Approximate values from a learned model.

Crystal & Symmetry & Theory & Birefringence Δn \\
\hline
tetragonal NdMnPO & P4/nmm, no. 129 & ML-r2SCAN and HSE06 & 0.518 \\
triclinic Cs$_{3}$K$_{3}$Y$_{4}$Sc$_{2}$S$_{12}$ & P1, no. 1 & ML-r2SCAN, of the electrons alone, at long wavelengths & 0.181 \\
W3ZrSe2S6 & P-6m2 & ML-HSE & 1.422 \\
triclinic Y$_{2}$BiInO$_{7}$ & P$\bar{1}$, no. 2 & ML-r²SCAN & 0.059 \\
Na2SrP2O7 & C2/c & ML-r²SCAN & 0.021 \\
SrB2O4 & Fddd & ML-HSE & 0.064 \\
orthorhombic CuAlTeS & I2$_{1}$2$_{1}$2$_{1}$, no. 24 & ML-HSE & 0.019 \\
rhombohedral Sr$_{3}$Bi$_{2}$S$_{6}$ & R$\bar{3}$m, no. 166 & ML-r2SCAN and r2SCAN+rVV10 & 0.446 \\
triclinic K$_{3}$LiCrSnO$_{6}$ & P$\bar{1}$, no. 2 & ML-HSE & 0.196 \\
trigonal BiMnWO$_{6}$ & P$\bar{3}$1c, no. 163 & ML-HSE & 0.134 \\
monoclinic Na$_{2}$FeF$_{4}$ & P2$_{1}$/c, no. 14 & ML-HSE & 0.012 \\
Sr3In2As4 & C2/c & ML-r²SCAN & 0.221 \\
orthorhombic LiGeB$_{6}$ & Cmce, no. 64 & ML-HSE & 0.112 \\
monoclinic CaCoCl$_{5}$ & C2/c, no. 15 & ML-r2SCAN+U and HSE06 & 0.241 \\
monoclinic CuMo$_{2}$SbO$_{8}$ & C2/c, no. 15 & ML-HSE & 0.446 \\
monoclinic Ba$_{2}$GeF$_{8}$ & C2/m, no. 12 & ML-r²SCAN & 0.028 \\
monoclinic Zn$_{6}$Ge$_{3}$Pt$_{6}$S$_{8}$O$_{16}$ & P2$_{1}$, no. 4 & ML-HSE & 0.161 \\
monoclinic AgGaTeS & Cc, no. 9 & ML-HSE & 0.077 \\
GdFeO3-type YVO$_{3}$ & - & ML-HSE06, on the structure from r2SCAN+U, of the electrons alone, at long wavelengths & 0.058 \\
LaWN3 & Ama2 & ML-HSE & 0.182 \\
cubic Cd$_{3}$SrSe$_{4}$ & P$\bar{4}$3m, no. 215 & ML-r2SCAN and r2SCAN+rVV10 & 0.000 \\
triclinic CrSi$_{4}$O$_{11}$ & P1, no. 1 & ML-HSE & 0.045 \\
rhombohedral AlBO$_{3}$ & R$\bar{3}$c, no. 167 & ML-HSE & 0.066 \\
monoclinic CaGaF$_{5}$ & C2/c, no. 15 & ML-HSE & 0.012 \\